# Output of a DFT surrogate for materials that may not exist

We ran an ML model of a learned potential on amorphous Si0.15Sb0.06Se0.79 and found that its mass density is 3.83 g/cc.

When amorphous Sb0.27Te0.16S0.57 is calculated with an ML model of a learned potential, the mass density is 4.22 g/cc.

When amorphous As0.29Sb0.63Se0.08 is calculated with an ML model of a learned potential, the mass density is 5.73 g/cc.

We ran an ML model of a learned potential on amorphous Si0.1As0.27Sb0.1Se0.53 and found that its mass density is 4.13 g/cc.

We ran an ML model of a learned potential on amorphous Si73Al17Ti10 oxynitride with 16% N and found that its mass density is 2.50 g/cc.

When amorphous Ge15Ga12Si7S66 is calculated with an ML model of a learned potential, the mass density is 2.51 g/cc.

When amorphous As41Ti38Al21 oxide is calculated with an ML model of a learned potential, the mass density is 3.66 g/cc.

When amorphous Te37Se63 is calculated with an ML model of a learned potential, the mass density is 4.86 g/cc.

We ran an ML model of a learned potential on amorphous As0.15Sb0.11Te0.2Se0.54 and found that its mass density is 4.87 g/cc.

When amorphous Ge0.45Se0.55 is calculated with an ML model of a learned potential, the mass density is 4.56 g/cc.

When amorphous Ga12Ge88 is calculated with an ML model of a learned potential, the mass density is 4.88 g/cc.

When amorphous Sb0.09Te0.34Se0.57 is calculated with an ML model of a learned potential, the mass density is 5.05 g/cc.

We ran an ML model of a learned potential on amorphous Al0.51Ti0.25Si0.24O1.75 and found that its mass density is 2.99 g/cc.

When amorphous Pt0.14Ge0.18Se0.54S0.14 is calculated with an ML model of a learned potential, the mass density is 4.00 g/cc.

We ran an ML model of a learned potential on glassy Al25.4Ti7Ta4.4O63.2 and found that its mass density is 4.01 g/cc.

When amorphous silicon aluminum oxynitride (Al/(Si+Al) = 0.34, N/(N+O) = 0.1) is calculated with an ML model of a learned potential, the mass density is 2.48 g/cc.

When amorphous Ga0.08Ge0.48S0.44 is calculated with an ML model of a learned potential, the mass density is 3.79 g/cc.

When amorphous Ga0.16As0.16Te0.19Se0.22S0.27 is calculated with an ML model of a learned potential, the mass density is 4.29 g/cc.

When amorphous Si67Sc25La8 oxide is calculated with an ML model of a learned potential, the mass density is 2.89 g/cc.

We ran an ML model of a learned potential on amorphous Te0.79La0.21O1.9 and found that its mass density is 4.94 g/cc.

We ran an ML model of a learned potential on amorphous tellurium tantalum titanium oxynitride (Ta/(Te+Ta+Ti) = 0.28, Ti/(Te+Ta+Ti) = 0.08, N/(N+O) = 0.39) and found that its mass density is 5.45 g/cc.

When amorphous Si40Mg32Ta20La8 oxide is calculated with an ML model of a learned potential, the mass density is 4.25 g/cc.

When amorphous silicon tantalum lanthanum oxynitride (Ta/(Si+Ta+La) = 0.29, La/(Si+Ta+La) = 0.27, N/(N+O) = 0.22) is calculated with an ML model of a learned potential, the mass density is 5.43 g/cc.

When amorphous Si75Y25 oxynitride with 9% N is calculated with an ML model of a learned potential, the mass density is 3.05 g/cc.

We ran an ML model of a learned potential on amorphous Mg0.68Al0.19Si0.13O1.23 and found that its mass density is 2.86 g/cc.

When amorphous Ga0.17S0.83 is calculated with an ML model of a learned potential, the mass density is 2.42 g/cc.

We ran an ML model of a learned potential on amorphous Ge27Si3S70 and found that its mass density is 2.24 g/cc.

We ran an ML model of a learned potential on amorphous As78Sr16Ti6 oxynitride with 7% N and found that its mass density is 3.93 g/cc.

We ran an ML model of a learned potential on amorphous Ga0.1As0.15Te0.75 and found that its mass density is 5.52 g/cc.

We ran an ML model of a learned potential on amorphous Se-S (30 at.% S, balance Se) and found that its mass density is 3.47 g/cc.

When amorphous Ga0.26Te0.64S0.1 is calculated with an ML model of a learned potential, the mass density is 5.18 g/cc.

When amorphous silicon strontium lanthanum oxynitride (Sr/(Si+Sr+La) = 0.13, La/(Si+Sr+La) = 0.04, N/(N+O) = 0.25) is calculated with an ML model of a learned potential, the mass density is 2.97 g/cc.